Estimates for ideal, clean interfaces

{"formula": "Pnma Ca2Sn(100) on I-42d SiO2(001)", "xc": "ML-predicted r2SCAN+rVV10", "work of separation [J/m²]": 2.74}
{"formula": "Pbam Ca2SnO4(010) on P63/mmc LiNbO2(0001)", "xc": "ML-predicted r2SCAN+rVV10", "work of separation [J/m²]": 1.6}
{"formula": "Ag(110) [Fm-3m]/Te(10-10) [P3_121] stack", "xc": "ML-predicted r2SCAN+rVV10", "remark": "this method failed a lab check: work of separation", "work of separation [J/m²]": 1.11}
{"formula": "AuSn4(010) [Ccce]/ScPtSb(110) [F-43m] stack", "xc": "ML-predicted r2SCAN+rVV10", "remark": "this method failed a lab check: work of separation", "work of separation [J/m²]": 1.38}
{"formula": "IrGe4(10-11) [P3_121]/HfN(100) [Fm-3m] stack", "xc": "ML-predicted r2SCAN+rVV10", "work of separation [J/m²]": 2.19}
{"formula": "TaSe3(10-1) [P2_1/m]/HfO2(101) [P4_2/nmc] stack", "xc": "ML-predicted r2SCAN+rVV10", "remark": "this method failed a lab check: work of separation", "work of separation [J/m²]": 0.31}
{"formula": "F-43m ZnSe(100) on Pm-3m SrTiO3(110)", "xc": "ML-predicted r2SCAN+rVV10", "work of separation [J/m²]": 0.68}
{"formula": "Pm-3n Cr3Si(100) on I4/mmm Ca4Sb2O(001)", "xc": "ML-predicted r2SCAN+rVV10", "remark": "this method failed a lab check: work of separation", "work of separation [J/m²]": 1.91}